Values estimated by a neural network for materials that may not exist (not simulated directly):

Calculations on monoclinic O5SnSrTi (space group #14) with ML-r²SCAN shifted to the HSE06 gap yield a Δn at 589 nm of 0.058.
With ML-r²SCAN+U shifted to the HSE06 gap, we obtain for rhombohedral Ca2CoO24P6W3 (space group #148) a Δn at 589 nm of 0.059.
With ML-r²SCAN shifted to the HSE06 gap, we obtain for monoclinic HfK2O3 (space group #15) a Δn at 589 nm of 0.058.
With ML-r²SCAN+U shifted to the HSE06 gap, we obtain for monoclinic Ca3CdCr3F21Ra2 (space group #14) a Δn at 589 nm of 0.0090.